Surrogate-model predictions

Within estimated r2SCAN+rVV10, Fm-3m NaF(100) on P-4m2 CdZnTe2(100) [zincblende (110)] is found to have a work of separation of 0.2 J m-2.
F-43m AlSb(111)B on Fm-3m PbSe(111) was studied in estimated r2SCAN+rVV10, where its work of separation equals 1.08 J m-2.
BaNbO3 (100) on top of orthorhombic CsPbBr3 (010) was studied in estimated r2SCAN+rVV10 (remark: this method failed a lab check: work of separation), where its work of separation equals 1.11 J m-2.
Pm-3n W(111) on Fm-3m Ac(111) was studied in estimated r2SCAN+rVV10, where its work of separation equals 3.38 J m-2.
Gd3NbO7 (111) on top of CaCN2 (11-20) was studied in estimated r2SCAN+rVV10, where its work of separation equals 1.72 J m-2.
W(110) on TiAl-ended Ti3AlC(111) (antiperovskite structure) was studied in estimated r2SCAN+rVV10 (remark: this method has passed no lab check, and failed one on pairs that react), where its work of separation equals 5.55 J m-2.
Fm-3m LiI(100) on P63mc InN(11-20) was studied in estimated r2SCAN+rVV10, where its work of separation equals 1.18 J m-2.
CaMg2Sb2 (0001) on top of GaF3 (0001) was studied in estimated r2SCAN+rVV10, where its work of separation equals 2.04 J m-2.
Within estimated r2SCAN+rVV10, Ti3AlC (100) on top of PtCoO2 (01-12) is found to have a work of separation of 3.69 J m-2.
Within estimated r2SCAN+rVV10, Pnma PdSi(011) on P21 Te2O5(001) (remark: this method failed a lab check: work of separation) is found to have a work of separation of 1.56 J m-2.
Nb (100) on top of TiSi2 (010) (Cmcm) was studied in estimated r2SCAN+rVV10, where its work of separation equals 4.47 J m-2.
Na (110) on top of PbTe (110) was studied in estimated r2SCAN+rVV10 (remark: this method failed a lab check: work of separation), where its work of separation equals 0.71 J m-2.
Within estimated r2SCAN+rVV10, Pd (001)/B-terminated aluminium diboride-type HfB2 (0001) (remark: this method has passed no lab check, and failed one on pairs that react) is found to have a work of separation of 4.59 J m-2.
SrGa4 (103) on top of LaMg (100) was studied in estimated r2SCAN+rVV10, where its work of separation equals 1.93 J m-2.
cubic La (100) on top of Hf3Te2 (001) was studied in estimated r2SCAN+rVV10, where its work of separation equals 1.53 J m-2.
Cu2GeTe3 (010) on top of Ti2GaN (10-10) was studied in estimated r2SCAN+rVV10, where its work of separation equals 1.18 J m-2.
C2/m Pt3Si(110) on Pm-3m ZrIr3(111) was studied in estimated r2SCAN+rVV10, where its work of separation equals 4.74 J m-2.
Within estimated r2SCAN+rVV10, Mo2N (101) on top of YMg (100) is found to have a work of separation of 3.4 J m-2.
Within estimated r2SCAN+rVV10, Pt3Si (10-1) on top of Zr3Te (100) is found to have a work of separation of 4.05 J m-2.
TaB2 (0001) on top of Ca4P2O (001) was studied in estimated r2SCAN+rVV10 (remark: this method failed a lab check: work of separation), where its work of separation equals 1.44 J m-2.
Fm-3m Cs2SnCl6(111) on Fm-3m Cs2PtCl6(111) was studied in estimated r2SCAN+rVV10, where its work of separation equals 0.34 J m-2.
MgCu2 (100) on top of V3Sn (100) was studied in estimated r2SCAN+rVV10, where its work of separation equals 3.5 J m-2.
Within estimated r2SCAN+rVV10, TmIn3 (100) on top of NbB (001) is found to have a work of separation of 3.02 J m-2.
Within estimated r2SCAN+rVV10, monoclinic HfZrO4 (001) [ferroelectric hafnia (100)] on top of Ba3W2O9 (01-12) is found to have a work of separation of 0.82 J m-2.
NbP (001) on top of trigonal SiO2 (10-11) was studied in estimated r2SCAN+rVV10 (remark: this method failed a lab check: work of separation), where its work of separation equals 3.2 J m-2.
Within estimated r2SCAN+rVV10, ZnPdF6 (01-12) on top of MgTi2O5 (001) is found to have a work of separation of 1.09 J m-2.
Pnma PdGe(111) on P-3m1 HfTe2(0001) was studied in estimated r2SCAN+rVV10, where its work of separation equals 0.9 J m-2.
Within estimated r2SCAN+rVV10, F-43m VFeSb(100) on Fm-3m HgF2(100) is found to have a work of separation of 3.44 J m-2.
Within estimated r2SCAN+rVV10, Pb(111) on LaB6(111) (calcium hexaboride structure) (remark: this method has passed no lab check, and failed one on pairs that react) is found to have a work of separation of 0.81 J m-2.
K2Te (110) on top of ZnAl2O4 (110) was studied in estimated r2SCAN+rVV10, where its work of separation equals 0.8 J m-2.
NbTe2 (10-1) on top of YbIn (100) was studied in estimated r2SCAN+rVV10, where its work of separation equals 1.56 J m-2.
Within estimated r2SCAN+rVV10, P42/mnm TaO2(100) on C2/c Cu6Sn5(100) is found to have a work of separation of 0.62 J m-2.